crystal & space group & method & remark & glass limit of κ_lat [W/m·K] \\
\hline
AlCo2SnC & Cmcm & ML-DFT-r2SCAN & probably metallic, and in good metals electrons carry most of the heat & 1.25 \\
Cs2CuBr3 & P21/c & ML-r²SCAN+rVV10 & - & 0.252 \\
MgCu4Rh5 & P4/mmm & ML-DFT-r2SCAN & probably metallic, and in good metals electrons carry most of the heat & 1.03 \\
Sr2YPt9 & R-3m & ML-DFT-r2SCAN & probably metallic, and in good metals electrons carry most of the heat & 0.640 \\
P7Ge & Fm-3m & ML-DFT-r2SCAN & probably metallic, and in good metals electrons carry most of the heat & 1.03 \\
Na6NiPbO4 & P-1 & ML-DFT-r2SCAN & - & 0.728 \\
LaRuPdGe2 & P-42m & ML-DFT-r2SCAN & probably metallic, and in good metals electrons carry most of the heat & 0.797 \\
Nb3Mn2Rh & P4/mmm & ML-DFT-r2SCAN & probably metallic, and in good metals electrons carry most of the heat & 1.02 \\
RuTa4Te4 & P4/mcc & ML-DFT-r2SCAN & probably metallic, and in good metals electrons carry most of the heat & 0.355 \\
Se2ZrMn3Si3 & Amm2 & ML-DFT-r2SCAN & probably metallic, and in good metals electrons carry most of the heat & 0.99 \\
MnTiTe2 & Pnma & ML-r²SCAN+rVV10 & probably metallic, and in good metals electrons carry most of the heat & 0.528 \\
Ba11ScGa6W4O33 & P212121 & ML-r²SCAN+U & - & 1.16 \\
KSn2(AsO4)3 & R-3c & ML-DFT-r2SCAN & - & 1.13 \\
Mg6Si3O11(OH)2 & P-1 & ML-DFT-r2SCAN & - & 2.18 \\
Li3MnAl3O7 & R3m & ML-r²SCAN+U & - & 2.46 \\
filled skutterudite LaOs4As12 & - & ML-DFT-r2SCAN & probably metallic, and in good metals electrons carry most of the heat & 0.91 \\